Machine-learning estimates, not calculations

Task: estimate the surrogate r2SCAN+rVV10 result for FeRh(111) with an AlB2-type YSi2(10-11) overlayer.
Answer: work of separation 3 J/m²

Q: What does surrogate r2SCAN+rVV10 give for a Ce(001) coating on W-terminated WC(0001) (remark: this method has passed no lab check, and failed one on pairs that react)?
A: The work of separation is 3.4 J/m².

Task: estimate the surrogate r2SCAN+rVV10 result for SiO2(110) (I-42d) with an OsAl2(001) overlayer.
Answer: work of separation 2 J/m²

Task: estimate the surrogate r2SCAN+rVV10 result for YIr2(111) with a Ta4AlC3(0001) overlayer.
Answer: work of separation 4.4 J/m²

Task: estimate the surrogate r2SCAN+rVV10 result for LiI(100) with a V8N(100) overlayer (remark: this method failed a lab check: work of separation).
Answer: work of separation 1 J/m²

Task: estimate the surrogate r2SCAN+rVV10 result for P-6m2 TaN(11-20) on Pnma ZrPtGe(101).
Answer: work of separation 3.1 J/m²

Q: What does surrogate r2SCAN+rVV10 give for PrScO3(101) with an Ag(100) overlayer (remark: this method failed a lab check: work of separation)?
A: The work of separation is 1 J/m².

Q: What does surrogate r2SCAN+rVV10 give for SrMg2Bi2(0001) with an As2Se3(010) overlayer?
A: The work of separation is 0.5 J/m².

Q: What does surrogate r2SCAN+rVV10 give for trigonal SiO2(10-10) with a ZrSi(001) overlayer (remark: this method failed a lab check: work of separation)?
A: The work of separation is 2.9 J/m².

Task: estimate the surrogate r2SCAN+rVV10 result for MgO2H2(0001) with a BaO2(001) overlayer.
Answer: work of separation 0.5 J/m²

Task: estimate the surrogate r2SCAN+rVV10 result for P63/mmc PtSb(10-10) on I-42m Cu2CdSiTe4(001) (remark: this method failed a lab check: work of separation).
Answer: work of separation 0.6 J/m²

Q: What does surrogate r2SCAN+rVV10 give for Cu3Au(100) with a MnPt(001) overlayer?
A: The work of separation is 3.1 J/m².